Task: estimate the ML-DFT-r2SCAN result for NdLa3S6 (P21/m, monoclinic).
Answer: effective mass (holes) 0.97 mₑ

Task: estimate the ML-r²SCAN+rVV10 with HSE06 band edges result for monoclinic La2SiO5(100)/tetragonal LiOH(001).
Answer: band offset VBM(film) − VBM(substrate) 0.78 eV

Task: estimate the ML-DFT-r2SCAN result for AgCuIn2S4 (Cc).
Answer: predicted bandgap 0.29 eV

Q: What does ML-DFT-r2SCAN give for the Tb–Co antisite pair in TbCoGa5 (P4/mmm, tetragonal) (charge: 0)?
A: The swap energy ΔE_swap for two nearby atoms is 3.66 eV.

Q: What does ML-DFT-r2SCAN give for a dilute W impurity in 3C-elemental silver?
A: The solution energy relative to the elemental solute is 3.40 eV.

Q: What does ML-DFT-r2SCAN give for a (10-17)-oriented KYO2 surface (R-3m, rhombohedral)?
A: The ionization potential (IP) is 3.57 eV.

Task: estimate the ML-DFT-r2SCAN result for Ba5TiN4F2 (Amm2, orthorhombic).
Answer: electron effective mass m* 0.71 mₑ

Q: What does ML-r²SCAN+rVV10 give for a (010)-oriented TiTe5 surface (Cmcm, orthorhombic)?
A: The vacuum work function is 4.50 eV.

Task: estimate the ML-DFT-r2SCAN result for LaTiMg6O9 (P-1, triclinic).
Answer: formation energy per atom -3.04 eV per atom

Task: estimate the ML-DFT-r2SCAN result for a (110)-oriented Hf2NbRh surface (Fm-3m, cubic).
Answer: E_surf 2.02 J m⁻²

Q: What does ML-r²SCAN with HSE06 band edges give for F_O in Tl2Zn2HgTe5O16 (P-1, triclinic) (remark: further charges may be stable)?
A: The E(+1/0) - E_VBM is 2.66 eV.

Q: What does ML-r²SCAN+rVV10 give for Hf0.64Nb0.31Si0.05O2.155 glass (remark: a learned potential made the glass)?
A: The Young's modulus E is 119 GPa.